Zr2AuGa (Pmmm) by ML-r²SCAN => optical reflectivity R at 450 nm 46.2 %